Within ML-r²SCAN+rVV10, bilayer LaNbSe4 (remark: this method failed a lab check) is found to have a work of separation of 0.309 J/m2. two-layer AuAgCl₄ was studied in ML-r²SCAN+rVV10 (remark: this method failed a lab check), where its work of separation equals 0.233 J/m2.